Surrogate-model predictions

- ZrPtGe (100) (Pnma)/Cr$_5$B$_3$ (101) (I4/mcm) interface: ML-estimated r²SCAN+rVV10 work of separation 4.38 J/m²
- tungsten carbide (10$\bar{1}$0) (P$\bar{6}$m2)/LaMg$_3$ (110) (Fm$\bar{3}$m) interface: ML-estimated r²SCAN+rVV10 work of separation 3.27 J/m²